# Surrogate-model predictions for known or invented materials

When the (121) surface of Ba2Sn (space group Pnma) (from the bulk band edges) is calculated with ML-r²SCAN, the ionization potential is 2.50 eV.
When Ta₆IrLaK₆O₂₁(0001) surface (space group R-3) (from the bulk band edges) is calculated with ML-HSE, the ionization potential is 4.19 eV.
When VRa₂O₄Cl(011) surface (space group Pbcm) (from the bulk band edges) is calculated with ML-HSE, the ionization potential is 6.64 eV.
We ran ML-HSE on the (11-2) surface of Bi2InO4F (space group P2/m) (from the bulk band edges) and found that its ionization potential is 6.25 eV.
When W₃TaLiN₆(0001) surface (space group P6₃22) (from the bulk band edges) is calculated with ML-r2SCAN+rVV10, the ionization potential is 2.26 eV.
When MnAs₂Se₄(10-17) surface (space group R-3m) (from the bulk band edges) is calculated with ML-HSE, the ionization potential is 5.22 eV.
When SnBi₆Te₁₀(0001) surface (space group R-3m) (from the bulk band edges) is calculated with ML-r2SCAN+rVV10, the ionization potential is 5.12 eV.
We ran ML-r2SCAN+rVV10 on the (10-10) surface of CaSe (space group P3221) (from the bulk band edges) and found that its ionization potential is 4.87 eV.
We ran ML-r2SCAN+rVV10 on Sr₃BaSiGeTe₁₃(010) surface (space group P-1) (from the bulk band edges) and found that its ionization potential is 5.00 eV.
We ran ML-HSE on the (102) surface of SiS3 (space group P21/m) (from the bulk band edges) and found that its ionization potential is 6.50 eV.
When the (201) surface of Cs3GeF7 (space group P4/mbm) (from the bulk band edges) is calculated with ML-r²SCAN, the ionization potential is 6.45 eV.
When CrCuO₄(131) surface (space group Cmcm) (from the bulk band edges) is calculated with ML-HSE, the ionization potential is 8.63 eV.